Learned estimates of DFT results for possibly hypothetical materials (not calculations):

We ran ML-r²SCAN+rVV10 on MnAs3 in P2_1/m, monoclinic and found that its ε″ (interband, 1 eV) is 21.9.
We ran ML-r2SCAN on Hf2YP2 in P4/mbm, tetragonal and found that its ε″ (interband, 1 eV) is 26.1.
When ThBi5 in Cmmm is calculated with ML-r²SCAN+rVV10, the ε″ (interband, 1 eV) is 50.9.
When Ir2RhLa6N in R3, rhombohedral is calculated with ML-r2SCAN, the ε″ (interband, 1 eV) is 29.6.
When Ir3Fe10In2Zn30Sr3 in I4/mmm, tetragonal is calculated with ML-r2SCAN, the ε″ (interband, 1 eV) is 41.7.
We ran ML-r2SCAN on BaNi10Sb in Pmmm and found that its ε″ (interband, 1 eV) is 45.6.
When ThBiTe in P4/nmm is calculated with ML-r²SCAN+rVV10, the ε″ (interband, 1 eV) is 7.2.
We ran ML-r2SCAN on AuAg2Ga9Al18 in Pbca, orthorhombic and found that its ε″ (interband, 1 eV) is 90.
We ran ML-r2SCAN on YScB4Ru5 in I-4m2, tetragonal and found that its ε″ (interband, 1 eV) is 32.8.
When CrNb2Mn2UB8 in Pbam, orthorhombic is calculated with ML-r2SCAN, the ε″ (interband, 1 eV) is 42.0.
When Cu2Ti2S5 in P-3m1, trigonal is calculated with ML-r²SCAN+rVV10, the ε″ (interband, 1 eV) is 13.2.
When Sn4Pd3ScBa2 in P-4m2, tetragonal is calculated with ML-r2SCAN, the ε″ (interband, 1 eV) is 24.5.
We ran ML-r2SCAN on V2LaCa3N6 in C2/m, monoclinic and found that its ε″ (interband, 1 eV) is 2.80.
We ran ML-r²SCAN+rVV10 on AgFr4Sb2Cl12 in R-3m, rhombohedral and found that its ε″ (interband, 1 eV) is 0.330.
When AgCa3 in Cmcm is calculated with ML-r2SCAN, the ε″ (interband, 1 eV) is 20.0.
When Sr4CrMn3O12 in Im-3m is calculated with ML-r²SCAN+U, the ε″ (interband, 1 eV) is 1.57.